Ga-Mo compound GaMo₂ in I4/mmm; ML-r²SCAN; rms Fermi velocity ⟨v_F²⟩^(1/2) 5.34 ×10⁵ m/s